Crystal & Space group & System & Functional & Defect formation enthalpy ΔHf [eV] \\
\hline
BaZn3SnGe2F14 & P42/nmc & neutral Ba vacancy, Ba-rich & ML-r²SCAN & 8.82 \\